Machine-learning estimates, not calculations

| Compound | Method | Ideal work of separation [J/m^2] |
|---|---|---|
| CoGa (111) on Ni3N (0001) | ML-estimated r2SCAN+rVV10 | 4 |
| TaNi3 (100) on Ga (100) | ML-estimated r2SCAN+rVV10 | 3.3 |
| R-3m RbHoO2(10-14) on R3c BiAlO3(11-20) | ML-estimated r2SCAN+rVV10 | 1.4 |
| Fm-3m PtIn2(111) on Cmcm HfTe5(010) | ML-estimated r2SCAN+rVV10 | 0.5 |